Surrogate-model predictions

{"formula": "Ag(001) on PbWO4(001) (scheelite structure)", "xc": "estimated r2SCAN+rVV10", "remark": "this method failed a lab check: a work of adhesion's change between two substrates", "work of separation [J/m²]": 0.63}
{"formula": "BaCl2 (100)/SnO2 (110) stack", "xc": "estimated r2SCAN+rVV10", "work of separation [J/m²]": 0.85}